Machine-learning estimates, not calculations

crystal; theory; remark; work of separation [J/m²]
Hf3Al3C5(0001) covered by NbB(001); ML-predicted r²SCAN+rVV10; -; 3.2
YbPd(110) covered by Ti3Al(10-10); ML-predicted r²SCAN+rVV10; -; 2.97
Co2B(211) covered by Au(110); ML-predicted r²SCAN+rVV10; -; 3
Nb(110) covered by Pd3Sn(110); ML-predicted r²SCAN+rVV10; -; 4.01
P63/mmc Ti3SiC2(0001) on Pm-3m K3AuO(110); ML-predicted r²SCAN+rVV10; this method failed a lab check: work of separation; 0.74
P-3m1 Ti2O(0001) on C2/m MnPS3(001); ML-predicted r²SCAN+rVV10; this method failed a lab check: work of separation; 3.44
PtAl(100) covered by Ti(10-10); ML-predicted r²SCAN+rVV10; -; 3.92
Sr3BiN(110) covered by LaRu2(110); ML-predicted r²SCAN+rVV10; this method failed a lab check: work of separation; 1.96
Im-3m K(110) on I-43d Bi4Si3O12(110); ML-predicted r²SCAN+rVV10; this method failed a lab check: work of separation; 1.32
SiTe2(0001) covered by ZrSi(010); ML-predicted r²SCAN+rVV10; -; 1.18
TlInSe2(110) covered by RbYS2(10-11); ML-predicted r²SCAN+rVV10; -; 0.46
TiNb3O6(10-11) covered by NaI(110); ML-predicted r²SCAN+rVV10; -; 0.46
ZrRh3(110) covered by Pt3Si(10-1); ML-predicted r²SCAN+rVV10; -; 4.67
Pm-3m ThRh3(100) on P63/mmc TaS2(0001); ML-predicted r²SCAN+rVV10; -; 2.58
Zr3GeO8(001) covered by AlF3(01-12); ML-predicted r²SCAN+rVV10; -; 1.43
cubic ZnS(110) covered by Rb2PtS2(001); ML-predicted r²SCAN+rVV10; -; 0.32
ScCl3(0001) covered by Pt6Si5(001); ML-predicted r²SCAN+rVV10; this method failed a lab check: work of separation; 0.33
P42/mnm TaO2(110) on P63/mmc Nd(0001); ML-predicted r²SCAN+rVV10; -; 2.41
NaInSe2(11-20) covered by HfN(100); ML-predicted r²SCAN+rVV10; this method failed a lab check: work of separation; 1.43
HfS3(001) covered by Au(111); ML-predicted r²SCAN+rVV10; this method failed a lab check: work of separation; 0.54
cubic CdS(110) covered by ZrGe2(021); ML-predicted r²SCAN+rVV10; this method failed a lab check: work of separation; 0.74
AlInN2(010) [wurtzite (10-10)] covered by FeSe2(010); ML-predicted r²SCAN+rVV10; -; 0.84
NaI(100) covered by Ta4N5(001); ML-predicted r²SCAN+rVV10; this method failed a lab check: work of separation; 0.57
monoclinic MoO2(100) covered by Y3Ge4(001); ML-predicted r²SCAN+rVV10; -; 2
CdO(100) covered by Na(110); ML-predicted r²SCAN+rVV10; this method failed a lab check: work of separation; 1.02
CaMg2N2(0001) covered by Ba4Ta2O9(0001); ML-predicted r²SCAN+rVV10; -; 0.31
Tb2O2Te(103) covered by TlBr(110); ML-predicted r²SCAN+rVV10; -; 0.67
AlNbO4(001) covered by Ag(100); ML-predicted r²SCAN+rVV10; this method failed a lab check: work of separation; 0.64
Pm-3m SrMg(100) on Fm-3m LaH2(111); ML-predicted r²SCAN+rVV10; -; 1.05
RbLuS2(0001) covered by Zr5Si3(0001); ML-predicted r²SCAN+rVV10; this method failed a lab check: work of separation; 0.87
YMg(110) covered by monoclinic MoO2(10-1); ML-predicted r²SCAN+rVV10; -; 3.01
I-43d Cu15Si4(100) on Fm-3m YSb(100); ML-predicted r²SCAN+rVV10; -; 1.68